# Machine-learning estimates for possibly hypothetical materials (not calculations)

We ran ML-r2SCAN meta-GGA on Sc₄GeO₈ [C2/m, no. 12] and found that its vt is 4.3 km s⁻¹.

We ran ML-r²SCAN+U on CrFe₂BaO₆ [P1, no. 1] and found that its atomic volume is 13 Å³ per atom.

When Pd8Au2Sn [C2/m] is calculated with ML-r2SCAN meta-GGA, the mean imaginary dielectric constant ε₂ due to interband transitions at wavelengths of 800 to 2500 nm is 49.

We ran ML-r²SCAN shifted to the HSE06 gap on Ta₇SmO₁₉ [P6₃22, no. 182] and found that its direct-transition absorption onset at α = 1 × 10⁴ cm⁻¹ is 5.1 eV.

When Ti7V16SiO56 [R-3] is calculated with ML-r²SCAN with spin–orbit coupling, the spin-splitting coefficient α for conduction electrons is 0.000 eV Å.

We ran ML-r²SCAN+rVV10 on Tl (0001) bonded to Mg-terminated cubic perovskite-structured KMgF₃ (001) (remark: this method failed a lab check) and found that its θc is 105 deg.

When VAl₂MgO₆ [P1, no. 1] is calculated with ML-r²SCAN+U, the valence-band density-of-states effective mass is 10 m_0.

We ran ML-r2SCAN meta-GGA on TiSrY₃ [Cmmm, no. 65] and found that its incompressibility K is 31 GPa.

We ran ML-r2SCAN meta-GGA on Ni₈Ga₃Ti₅Pa₂ [Cm, no. 8] and found that its C66 is 61 GPa.

When B₆Sb₄O₁₂Te₃ [Fd-3m, no. 227] is calculated with ML-HSE06 hybrid DFT, the estimated spin-orbit-corrected direct band-gap energy is 1.9 eV.

When the neutral N vacancy (V_{N}) in YMn₃N₄ [Pm-3m, no. 221] is calculated with ML-r2SCAN meta-GGA, the vacancy-induced Δμ_tot is 0.22 Bohr magnetons.

When BiAg₈ [R3m, no. 160] is calculated with ML-r2SCAN meta-GGA, the (ρλ)_max (worst transport axis) is 17 ×10⁻¹⁶ Ω m².

We ran ML-r2SCAN meta-GGA on Tl₂Nb₃TiC₂ [P3m1, no. 156] and found that its reflectance (λ = 633 nm) is 50 %.

We ran ML-r2SCAN meta-GGA on ZnHf₈ [I4/mmm, no. 139] and found that its absorptive part of the interband relative permittivity at 1 eV is 51.

When Ni₅Ga₈MgCa₂ [P2/m, no. 10] is calculated with ML-r2SCAN meta-GGA, the absorptive part of the interband relative permittivity at 5 eV is 7.6.

We ran ML-r2SCAN meta-GGA on MoTi₇N₈ [R-3m, no. 166] and found that its high-frequency edge of the phonon DOS is 642 cm⁻¹.

When IrGeAl₄ [C2/c, no. 15] is calculated with ML-r2SCAN meta-GGA, the Debye characteristic temperature is 383 K.

We ran ML-r2SCAN meta-GGA on K3(CO3)F [R-3c] and found that its ωLO,max is 1466 cm⁻¹.

When Ni₃Mo₄ [P6/mmm, no. 191] is calculated with ML-r2SCAN meta-GGA, the mean sound velocity vm is 3.8 km s⁻¹.

When Sc2BVO6 [R3] is calculated with ML-r²SCAN+U, the valence-band hole effective mass within the ab plane is 15 m_0.

We ran ML-r2SCAN meta-GGA on Ir₃In₉Sr₄S₆ [Cm, no. 8] and found that its lowest volume plasmon energy Ep is 13 eV.

When AgHg2AlS4 [I-42m] is calculated with ML-r²SCAN+rVV10, the valence-band hole effective mass within the ab plane is 1.2 m_0.

We ran ML-r2SCAN meta-GGA on HfInAgS₄ [Imma, no. 74] and found that its polaron binding energy for electrons is 30 meV.

When CoNa₂CsO₂ [I4mm, no. 107] is calculated with ML-r2SCAN meta-GGA, the highest infrared intensity among the vibrational modes is 843 km/mol.

We ran ML-r2SCAN meta-GGA on GaPdRu₂Nb₄ [R-3m, no. 166] and found that its density of states at the Fermi energy is 0.8 per eV per atom.

We ran ML-r2SCAN meta-GGA on Au₆HfMg₅ [R3m, no. 160] and found that its Fermi-level density of states g(EF) in the presence of SOC is 0.36 per eV per atom.

We ran ML-r2SCAN meta-GGA on VCdBiO₅ [Pmm2, no. 25] and found that its average phonon frequency ⟨ω⟩ is 330 cm⁻¹.

When TiAl₄La₄SrO₁₅ [Cmmm, no. 65] is calculated with ML-r2SCAN meta-GGA, the effective hole mass along the crystallographic c axis is 2.1 m_0.

When MgPt(CN)4 [P42/mcm] is calculated with ML-r²SCAN shifted to the HSE06 gap with spin–orbit coupling, the refractive index perpendicular to the c axis at 589 nm is 1.6.

When Sr (001) bonded to rock salt-structured CaO (001) is calculated with ML-r²SCAN+rVV10, the equilibrium interfacial distance d0 is 2.9 Å.

When Ni(PF6)F [P-1] is calculated with ML-r2SCAN meta-GGA, the Fröhlich electron-phonon coupling parameter for holes is 14.

We ran ML-r²SCAN+rVV10 on a neutral Ag vacancy in Ag2MgSnTeS3 [Cm] and found that its vacancy-induced Δμ_tot is 0.00 Bohr magnetons.